Machine-learning estimates, not calculations

[ML-estimated r2SCAN+rVV10] P-4m2 InGaAs2(100) [zincblende (110)] on Fm-3m Cs2PtCl6(110): W_sep = 0.24 J m⁻²
[ML-estimated r2SCAN+rVV10] Sr2Nb2O7(010)/LaInO3(100) interface: W_sep = 1.26 J m⁻²